Learned estimates of DFT results for real and hypothetical materials (not simulated directly)

amorphous Ga39Si8Te53 by ML-r²SCAN (remark: a learned potential made the glass) → static relative permittivity 14.5
amorphous Hf52B29Ta19 oxide by ML-r²SCAN (remark: a learned potential made the glass) → static relative permittivity 14.1
amorphous 46Al2O3–33.6MgO–20.4ZrO2 (mol%) by ML-r²SCAN (remark: a learned potential made the glass) → static relative permittivity 10.8
amorphous Zr61Hf22N12H5 (density 2.817 g/cm³) by ML-r²SCAN (remark: a learned potential made the glass) → static relative permittivity 17.8
amorphous Si74N21O5 (density 2.488 g/cm³) by ML-r²SCAN (remark: a learned potential made the glass) → static relative permittivity 14.9
amorphous Hf0.52In0.48O0.974N0.524 by ML-r²SCAN (remark: a learned potential made the glass) → static relative permittivity 21.8
amorphous Si0.73B0.27O1.311N0.37 by ML-r²SCAN (remark: a learned potential made the glass) → static relative permittivity 4.36
amorphous 54SiO2–39GeO2–7CaO (mol%) by ML-r²SCAN (remark: a learned potential made the glass) → static relative permittivity 5.20
amorphous 69.3SiO2–22.2P2O5–8.5Al2O3 (mol%) by ML-r²SCAN (remark: a learned potential made the glass) → static relative permittivity 4.17
amorphous Ge17Te73Se10 by ML-r²SCAN (remark: a learned potential made the glass) → static relative permittivity 26.6
amorphous Ba11P56Te25S8 by ML-r²SCAN (remark: a learned potential made the glass) → static relative permittivity 19.0
amorphous Mo40Pb31Hf17Ta12 oxide by ML-r²SCAN (remark: a learned potential made the glass) → static relative permittivity 17.1
amorphous 32.5B2O3–46.4TeO2–21.2BaO (mol%) by ML-r²SCAN (remark: a learned potential made the glass) → static relative permittivity 11.4
amorphous 59.2TiO2–19.7Bi2O3–16.2Al2O3–4.9Ga2O3 (mol%) by ML-r²SCAN (remark: a learned potential made the glass) → static relative permittivity 22.3
amorphous 33.3Al2O3–40SrO–26.7SiO2 (mol%) by ML-r²SCAN (remark: a learned potential made the glass) → static relative permittivity 8.7
amorphous 60.1SiO2–23.8B2O3–16.1P2O5 (mol%) by ML-r²SCAN (remark: a learned potential made the glass) → static relative permittivity 3.96